Formula & Theory & Remark & Work of separation [J/m²] \\
\hline
GeS(001) covered by GaO$_{2}$H(100) & ML-r2SCAN+rVV10 & this method failed a lab check & 0.31 \\